- Li6B9H3Rh2 (P21/c): ML-r²SCAN shifted to the HSE06 gap efficiency of an ideal solar cell 0.5 μm thick by direct absorption 18.6 %
- Ni2Ag3B2Pd9 (Cm): ML-DFT-r2SCAN interband ε2 (5 eV) 5.43
- tetragonal Li$_4$Ca$_7$Ga$_{18}$Si$_4$Pd$_6$ (P4mm): ML-DFT-r2SCAN interband ε2 (1 eV) 27.9
- monoclinic Ba$_3$BiPtMoO$_9$ (C2/m): ML-DFT-r2SCAN vibrational free energy (50 K) 50.5 meV/atom
- rhombohedral Sc$_2$(CN$_2$)$_3$ (R$\bar{3}$c): ML-DFT-r2SCAN vibrational free energy (1000 K) -122 meV/atom
- C18H10Ba2CuO14 (P-1): ML-r²SCAN+rVV10 shifted to the HSE06 gap refractive index at 589 nm 1.77
- monoclinic FrPa$_2$O$_5$F (P2): ML-r²SCAN shifted to the HSE06 gap + SOC refractive index at 589 nm 1.93
- Ti2NiGa (P4/mmm): ML-DFT-r2SCAN density 6.43 g/cm³